{"formula": "melt-quenched amorphous In0.73W0.15Ga0.08Sn0.04O1.745", "xc": "ML-r2SCAN+rVV10", "remark": "a learned potential made the glass", "density [g/cm³]": 6.85}
{"formula": "melt-quenched amorphous As10Ge35Te55", "xc": "ML-r²SCAN", "remark": "a learned potential made the glass", "static dielectric constant": 25.7}
{"formula": "SiGe(110) (F-43m)/Zn3Mo2O9(001) (P2_1/m) stack", "xc": "ML-r2SCAN+rVV10 with HSE06 band edges", "valence offset (film less substrate) [eV]": 3.07}
{"formula": "NiTe2(0001) (P-3m1) deposited on IrF3(01-12) (R-3c)", "xc": "ML-r2SCAN+rVV10 with HSE06 band edges", "remark": "this method failed a lab check", "electron barrier [eV]": 2.11}
{"formula": "ZnPtS2", "sg": "P4_2/mmc", "xc": "ML-r2SCAN+rVV10", "formation energy [eV per atom]": -0.62}
{"formula": "Ca(111)/AlPO4(10−12)", "xc": "ML-r2SCAN+rVV10", "remark": "this method failed a lab check", "work of separation [J/m²]": 1.31}
{"formula": "C6H6BiCl4N3", "sg": "P-1", "xc": "ML-r2SCAN+rVV10", "hole mass [m_e]": 5.0}
{"formula": "PrTeI", "sg": "Pmmn", "case": "H_i defect", "xc": "an ML model of the study of a defect (r2SCAN+rVV10, against HSE06's band edges)", "remark": "further charges may be stable", "defect's formation energy in mid-gap, under the growth that favours it [eV]": 1.68}
{"formula": "amorphous Si54Mo46 oxynitride with 58% N", "xc": "ML-r2SCAN with HSE06's shift", "remark": "a learned potential made the glass; this method failed a lab check", "estimated Tauc gap [eV]": 3.11}
{"formula": "MoZn2", "sg": "P6_222", "case": "(10-11) surface plane", "xc": "ML-r²SCAN", "surface energy [J/m²]": 1.88}
{"formula": "K3PbZrTe4I", "sg": "P4_1", "case": "temperature: 300", "xc": "ML-r2SCAN+rVV10", "mean lattice thermal conductivity with one isotope of each element at 300 K by the Boltzmann equation in r2SCAN [W/(m K)]": 0.36}
{"formula": "2L-SbS2", "xc": "ML-r2SCAN+rVV10", "remark": "this method failed a lab check", "work of separation [J/m²]": 0.318}
{"formula": "La2MnPN2", "sg": "P4/mmm", "xc": "ML-HSE", "estimated band gap [eV]": 0.00}
{"formula": "Sc2Ti4Zn3Cu9", "sg": "Cmce", "xc": "ML-r²SCAN", "formation energy [eV per atom]": -0.18}
{"formula": "Fe2NbAl", "sg": "Fm-3m", "case": "(100) surface plane, from the bulk band edges", "xc": "ML-r²SCAN", "ionization energy [eV]": 4.10}
{"formula": "K2(OH)Br", "sg": "P2_1/m", "xc": "ML-r²SCAN", "electronic permittivity by r2SCAN": 2.37}